Surrogate-model predictions

compound; theory; work of separation [J/m²]
BaHBr (001) [P4/nmm] with a BiVO4 (010) [Pbcn] overlayer; ML-predicted r2SCAN+rVV10; 0.35